Neural-network predictions for known or invented materials:

ML-HSE run on Li4GeO4 (R3m, no. 160), substitutional boron on the germanium site (remark: further charges may be stable) finished: ε(0/-) − Ev = 1.82 eV
ML-r2SCAN with HSE06 band edges run on Sr6GaN5 (P6_3/mcm, no. 193), strontium vacancy (remark: further charges may be stable) finished: ε(0/-) − Ev = 0.81 eV
ML-HSE run on SrSc2Si3O10 (P2_1/m, no. 11), substitutional vanadium on the scandium site (remark: further charges may be stable) finished: ε(0/-) − Ev = 4.41 eV
ML-DD-RSH-CAM run on Cs3K(TeO3)2 (P-3m1), N on O's site (remark: further charges may be stable) finished: ε(0/-) − Ev = 4.06 eV
ML-r2SCAN+rVV10 with HSE06 band edges run on PtS2 (R-3m, no. 166), substitutional nitrogen on the sulfur site (remark: further charges may be stable) finished: ε(0/-) − Ev = 1.43 eV
ML-r2SCAN+rVV10 with HSE06 band edges run on AcInO2Se (P2_1/m, no. 11), substitutional fluorine on the oxygen site (remark: further charges may be stable) finished: ε(0/-) − Ev = 2.44 eV
ML-DD-RSH-CAM run on RbSmGaH7 (P2_1, no. 4), hydrogen vacancy (remark: further charges may be stable; 4f levels left out) finished: ε(0/-) − Ev = 4.09 eV
ML-DD-RSH-CAM run on CdAlSbTe (R3m, no. 160), substitutional carbon on the antimony site (remark: further charges may be stable) finished: ε(0/-) − Ev = 0.02 eV
ML-r2SCAN with HSE06 band edges run on TlPd2S3 (Pmn2_1, no. 31), sulfur vacancy (remark: further charges may be stable) finished: ε(0/-) − Ev = 0.79 eV
ML-DD-RSH-CAM run on Sr2ZnPdO5 (Cmc2_1, no. 36), substitutional nitrogen on the oxygen site (remark: further charges may be stable) finished: ε(0/-) − Ev = 2.37 eV
ML-DD-RSH-CAM run on Si3P4 (P-43m, no. 215), substitutional gallium on the silicon site (remark: further charges may be stable) finished: ε(0/-) − Ev = 0.10 eV
ML-HSE run on K2InGaTe4 (I-42m), V on In's site (remark: further charges may be stable) finished: ε(0/-) − Ev = 1.34 eV